| formula | symmetry | case | method | remark | result |
|---|---|---|---|---|---|
| Ta$_3$Ru$_2$ | P$\bar{4}$m2 | Vac$_\text{Ta}^{0}$, Ta-rich | ML-DFT (r2SCAN) | - | defect formation enthalpy ΔH$_f$ 2.20 eV |
| Fm$\bar{3}$m Au(111) on top of I$\bar{4}$3d Th$_3$P$_4$(100) | - | - | ML-r²SCAN+rVV10 with HSE06 band edges | this method failed a lab check | n-SBH -0.05 eV |
| ZnSiSb2 | I-42d | interstitial Sb | ML-hybrid DFT (HSE06) | further charges may be stable | (−/0) level relative to the valence band maximum 0.61 eV |
| NaZn$_2$GaSe$_4$ | I$\bar{4}$2m | - | ML-hybrid DFT (HSE06) | - | predicted energy gap 2.37 eV |
| VSe$_2$/single-layer BiOBr junction | - | - | ML-r²SCAN+rVV10 | - | unrelaxed W$_{sep}$ 0.24 J m-2 |
| Sc$_2$NbWOs$_4$ (113) | P4/mmm | - | ML-DFT (r2SCAN) | - | E$_{surf}$ 2.86 J m-2 |
| Cmc2$_1$ HfGeTe$_4$(010)/R$\bar{3}$m Ca$_2$PI(10$\bar{1}$4) junction | - | - | ML-r²SCAN+rVV10 | this method failed a lab check | work per unit area to separate the interface into two free surfaces 0.35 J m-2 |
| C$_9$H$_{20}$O$_4$S$_2$ (001) | P$\bar{1}$ | - | ML-r²SCAN+rVV10 | - | E$_{surf}$ 0.11 J m-2 |
| Mg$_4$Zn$_9$Po$_3$Te$_2$S$_8$ | P6$_3$mc | - | ML-r²SCANh | - | predicted energy gap 1.90 eV |
| amorphous Ti87Nb13 oxide | - | - | ML-r²SCAN+rVV10 | a learned potential made the glass | formation energy E$_f$ -3.22 eV per atom |
| CuAu(101)/Nb$_2$O$_5$(111) (B-type pentoxide type) | - | - | ML-r²SCAN+rVV10 with HSE06 band edges | - | n-SBH 0.66 eV |
| Mg$_2$MnIr$_5$B$_2$ (100) | P4/mbm | - | an ML model of the study of adsorption in HSE06 (starting from r²SCAN's structures) | - | adsorption energy E$_{ads}$ of CO calculated with the HSE06 hybrid functional -2.47 eV |
| ScCrN$_3$ | Pna2$_1$ | - | ML-HSEsol | - | predicted energy gap 1.49 eV |
| BaSiS$_3$ (10$\bar{2}$) | P2$_1$/c | - | ML-DFT (r2SCAN) | - | valence band maximum below the vacuum level 5.25 eV |
| MnGa$_7$Si$_8$O$_{28}$ | P1 | Al$_\text{Si}$ | ML-r²SCAN with HSE06 band edges | further charges may be stable | (−/0) level relative to the valence band maximum 1.54 eV |
| LiMn$_2$Sn (100) | I4/mmm | - | ML-DFT (r2SCAN) | - | WF 3.88 eV |